Surrogate-model predictions

When hexagonal Be(10-10) on cubic RbCl(100) is calculated with ML-estimated r2SCAN+rVV10 (remark: this method failed a lab check: work of separation), the work of separation is 0.35 J/m2.